Estimates for ideal, clean interfaces

{"compound": "Fd-3m YPt2(111) on P63/mmc Cd(0001)", "method": "surrogate r2SCAN+rVV10", "ideal work of separation [J m-2]": 2.15}
{"compound": "zircon-type gadolinium vanadate (100) grown on rhombohedral RbLaS₂(0001)", "method": "surrogate r2SCAN+rVV10", "ideal work of separation [J m-2]": 0.27}
{"compound": "I41/amd Sn(100) on P-3m1 MgCl2(0001)", "method": "surrogate r2SCAN+rVV10", "remark": "this method failed a lab check: work of separation", "ideal work of separation [J m-2]": 0.23}
{"compound": "P63/mmc Er(0001) on Pnma PtGe(001)", "method": "surrogate r2SCAN+rVV10", "ideal work of separation [J m-2]": 3.68}
{"compound": "Cmcm YGe(010) on Fm-3m CoSi2(111)", "method": "surrogate r2SCAN+rVV10", "ideal work of separation [J m-2]": 2.37}
{"compound": "tetragonal copper gallium diselenide (101) grown on phase III potassium nitrate (11-20)", "method": "surrogate r2SCAN+rVV10", "ideal work of separation [J m-2]": 0.35}
{"compound": "P63/mmc Os(10-11) on Fm-3m Ba2MgWO6(111)", "method": "surrogate r2SCAN+rVV10", "remark": "this method failed a lab check: work of separation", "ideal work of separation [J m-2]": 1.64}
{"compound": "P4/nmm CuMnAs(001) on Cmc21 SrBi2Ta2O9(100)", "method": "surrogate r2SCAN+rVV10", "remark": "this method failed a lab check: work of separation", "ideal work of separation [J m-2]": 1.66}
{"compound": "P4/mmm FePt(001) on I4/mcm Ta2Si(101)", "method": "surrogate r2SCAN+rVV10", "ideal work of separation [J m-2]": 4.54}
{"compound": "I4/m Hf5Te4(110) on Fm-3m Rh2P(110)", "method": "surrogate r2SCAN+rVV10", "ideal work of separation [J m-2]": 2.04}
{"compound": "scandium(0001)/lithium niobate-structured lithium tantalate (10−10) interface", "method": "surrogate r2SCAN+rVV10", "remark": "this method failed a lab check: a work of adhesion's change between two substrates", "ideal work of separation [J m-2]": 2.29}
{"compound": "Pm-3m FeCo(110) on P42/mnm RuIn3(101)", "method": "surrogate r2SCAN+rVV10", "remark": "this method failed a lab check: work of separation", "ideal work of separation [J m-2]": 2.63}
{"compound": "cubic silver oxide (110) grown on half-Heusler ThNiSn(110)", "method": "surrogate r2SCAN+rVV10", "ideal work of separation [J m-2]": 4.76}
{"compound": "tetragonal zirconium dihydride (101) grown on monoclinic InGa₃N₄(010) [wurtzite (11-20)]", "method": "surrogate r2SCAN+rVV10", "remark": "this method failed a lab check: work of separation", "ideal work of separation [J m-2]": 2.07}
{"compound": "fcc palladium(100) grown on tetragonal Hf₂Ge(211)", "method": "surrogate r2SCAN+rVV10", "ideal work of separation [J m-2]": 4.85}
{"compound": "hexagonal PtSn(10-11) grown on hexagonal thulium(10-11)", "method": "surrogate r2SCAN+rVV10", "ideal work of separation [J m-2]": 3.99}
{"compound": "NaTl-type LiGa(110) grown on orthorhombic CaAg(111)", "method": "surrogate r2SCAN+rVV10", "ideal work of separation [J m-2]": 1.36}
{"compound": "L12 NbIr₃(111) grown on hexagonal La₁₀Si₈O₃(10-10)", "method": "surrogate r2SCAN+rVV10", "ideal work of separation [J m-2]": 3.34}
{"compound": "R3m MoS2(0001) on P63/mmc K3P(10-10)", "method": "surrogate r2SCAN+rVV10", "ideal work of separation [J m-2]": 0.46}
{"compound": "tetragonal Nb₃Si(110) grown on monoclinic Ta₆S(001)", "method": "surrogate r2SCAN+rVV10", "ideal work of separation [J m-2]": 5.49}
{"compound": "orthorhombic Ir₂Si(001) grown on orthorhombic calcium orthostannate (101)", "method": "surrogate r2SCAN+rVV10", "remark": "this method failed a lab check: work of separation", "ideal work of separation [J m-2]": 1.84}
{"compound": "R-3m CaGa2As2(10-14) on P6/mmm Li3N(11-20)", "method": "surrogate r2SCAN+rVV10", "ideal work of separation [J m-2]": 1.43}
{"compound": "cubic Laves phase ZrW₂(111) grown on hexagonal ZrNi₃(0001)", "method": "surrogate r2SCAN+rVV10", "ideal work of separation [J m-2]": 5.02}
{"compound": "orthorhombic ditungsten carbide (111) grown on B2 ErMg(100)", "method": "surrogate r2SCAN+rVV10", "ideal work of separation [J m-2]": 3.79}